Surrogate-model predictions (not simulated directly).

Bi₂In₄S₉ (P-3c1, no. 165), Hᵢ, Δμ at the growth limit of lowest defect ΔHf by ML-r2SCAN with HSE06 band edges (remark: further charges may be stable) → formation energy with Fermi level in mid gap 0.90 eV
RbLi₂PSe₄ (100) surface (I-42m, no. 121) by ML-r2SCAN+rVV10 → ionization potential 5.88 eV
Sc₂BiTe (P6₃/mmc, no. 194) by ML-r2SCAN+rVV10 → formation energy -1.13 eV/atom
LiBa3Ir2O9 (P63/mmc), (0001) surface by ML-r2SCAN → surface energy 0.58 J/m2
CdTe–Hg₀.₃₁₂₅Zn₀.₃₇₅Cd₀.₃₁₂₅Te heterointerface, coherently strained to (001)-oriented CdTe by ML-HSE06 + SOC (remark: this method failed a lab check) → electron barrier from the first layer into the second -0.29 eV
SmZrF7 (P21) by ML-r2SCAN → electronic permittivity 2.20
TaVGeCSe2 (Pmmn) by ML-r2SCAN+rVV10 → formation energy -0.66 eV/atom
KSb₀.₅Ta₀.₅O₃–PbSnO₃ heterointerface, coherently strained to (001)-oriented LaAl₀.₅Lu₀.₅O₃ by an ML model of a dielectric-dependent hybrid + SOC (remark: this method failed a lab check) → hole barrier from the first layer into the second -0.99 eV